A fitted model's guesses for real and hypothetical materials (not simulated directly)

[ML-HSE06 + SOC] In0.0625Al0.6875Ga0.25N/Ga0.875Al0.125N heterojunction on AlN(0001) (remark: this method failed a lab check): electron barrier from the first layer into the second = -0.43 eV
[ML-HSE06 + SOC] In0.3125Al0.125Ga0.5625N/ZnO on In0.125Ga0.875N(0001) (remark: this method failed a lab check): hole barrier from the first layer into the second = 0.15 eV
[ML-DFT-r2SCAN] EuNi9In2 in P4/mbm: plasma frequency = 2.95 eV
[ML-r2SCAN+D4] Cu2Ag2GaSe4 in I222: shear modulus = 16.8 GPa
[ML-DFT-r2SCAN] TlZrS2 in P-3m1: bulk modulus = 49.5 GPa
[ML-DFT-r2SCAN] Mg2Y2O5 in P2: estimated band gap = 4.31 eV
[ML-r2SCAN+rVV10] 1L-WSSe (S side down) on a Co(0001) electrode: unrelaxed work of separation = 1.12 J/m²
[ML-DFT-r2SCAN] Hf3Co2Zn3 in Cmcm, (010) surface: work function = 3.92 eV
[an ML model of a dielectric-dependent hybrid + SOC] Sr0.5Ba0.5ZrO3/BiSc0.75Ga0.25O3 heterojunction on Ba0.5Sr0.5ZrO3(001) (remark: this method failed a lab check): hole barrier from the first layer into the second = -1.11 eV
[ML-DFT-r2SCAN] alpha-Li7VN4, at 300 K: isotopically pure lattice thermal conductivity = 6.6 W/(m K)
[ML-DFT-HSE06] Dy3CuGeSe7 in P63 (remark: 4f levels left out): estimated band gap = 2.07 eV
[ML-DFT-r2SCAN] Zr5Au4In in P4/mmm: plasma frequency = 4.66 eV
[ML-DFT-PBEsol] Mn5Ge3 in I4/mcm: bulk modulus = 169 GPa
[ML-r2SCAN+rVV10] NbGeTe in Immm: estimated band gap = 0.00 eV
[ML-DFT-r2SCAN] Nb, isolated Rh solute atom: heat of solution from its element = -1.41 eV
[ML-DFT-HSE06] Ba8Sb4OF2 in R-3m: estimated band gap = 1.34 eV
[an ML model of a learned potential] amorphous S53Mg47 oxide: density = 2.94 g/cm³
[ML-r2SCAN+rVV10 with HSE06 band edges] Pm-3m SrTl(110) on R3m GeTe(11-20), fit 2 (remark: this method failed a lab check): electron barrier = 0.44 eV
[ML-DFT-r2SCAN] Y2HfSnMo2O12 in Pc: estimated band gap = 1.02 eV
[ML-r2SCAN+rVV10] melt-quenched amorphous TiInSe (atomic ratio Ti:In:Se = 51:20:29) (remark: a learned potential made the glass): Young's modulus = 73 GPa
[ML-r2SCAN, quasi-harmonic to first order] Er3B5O12 in Pmna: mean linear thermal expansion at 300 K by r2SCAN = 5.4 10⁻⁶/K
[ML-r2SCANh] ordered Sr0.25Ca0.75LiBO3 in Cm: static dielectric constant = 10.1
[an ML model of the study of adsorption in HSE06+D4 (starting from r2SCAN+rVV10's structures)] LuBiO4(010) surface in P21/c: adsorption energy of H2O by HSE06+D4 = -1.16 eV
[ML-DFT-r2SCAN] SrMgAg2In2 in P-3m1: plasma frequency = 5.43 eV
[ML-DFT-r2SCAN] BaSr2Sc4 in Immm: plasma frequency = 1.61 eV
[ML-DFT-r2SCAN] ScOCl(150) surface in Cmcm: surface energy = 0.47 J/m²
[ML-r2SCAN+rVV10] Nb(110) on SrMoO4(112) (scheelite structure) (remark: this method failed a lab check): work of separation = 1.71 J/m²
[ML-DFT-HSE06] AgHfFeO4(110) surface in Imma, from the bulk band edges: ionization energy = 6.08 eV
[ML-DFT-HSE06] Cs2La2HfO6 in C2/m: estimated band gap = 4.84 eV
[ML-DFT-r2SCAN] Co2MoAl in P4/mmm: shear modulus = 120 GPa
[ML-DFT-r2SCAN] CoNiRh2 in I-4m2: bulk modulus = 233 GPa
[ML-r2SCAN+rVV10] 1L-BiOCl on a Tl(10-10) electrode: unrelaxed work of separation = 0.30 J/m²